A fitted model's guesses for real and hypothetical materials

| compound | symmetry | theory | C44 [GPa] |
|---|---|---|---|
| CrCoIrAl | F-43m | ML-DFT (r2SCAN) | 157.4 |
| Sc₄NbRh₃ | P4/mmm | ML-DFT (r2SCAN) | 54.2 |
| Zn₂Ti₃O₈ | P-1 | ML-DFT (r2SCAN) | 54.9 |
| MgIr₃Ga₂ | P4/mmm | ML-DFT (r2SCAN) | 107.3 |
| SnHgS₃ | Pnma | ML-r2SCAN+rVV10 | 15.7 |
| VMg₅Cr₄ | P4/mmm | ML-DFT (r2SCAN) | 65.3 |
| Eu₃Fe₂PtO₉ | P-6 | ML-r2SCAN+U | 66.7 |
| Ti₂CuSb₂ | C2/m | ML-DFT (r2SCAN) | 53.5 |
| Zn₂Cu₂Sn | C2/c | ML-DFT (r2SCAN) | 36.8 |
| Y₂₁Mn₈Ag₁₄Pt₃ | P2/m | ML-DFT (r2SCAN) | 33.7 |
| MgPd₈Cu₄ | I4/mmm | ML-DFT (r2SCAN) | 76.1 |
| MgNbO₃ | P2₁/c | ML-DFT (r2SCAN) | 91.2 |
| Nb₂Rh₆B | Fm-3m | ML-DFT (r2SCAN) | 117.1 |
| CsCdHg2Te3S | P-1 | ML-r2SCAN+rVV10 | 8.3 |
| La₄LiZn₂Ga | R-3m | ML-DFT (r2SCAN) | 18.7 |
| Ba₃Ca₆GaGe₂S₁₈ | Cmc2₁ | ML-r2SCAN+rVV10 | 20.0 |